Surrogate-model predictions

ML-predicted r2SCAN+rVV10 gives I4/mmm Ba2ZrO4(110) on I4/mmm Rb2HgO2(001) a work of separation of 0.31 J/m². ML-predicted r2SCAN+rVV10 predicts that Fm-3m ZrB12(100) on Fm-3m Co(111) has a work of separation of 4.46 J/m².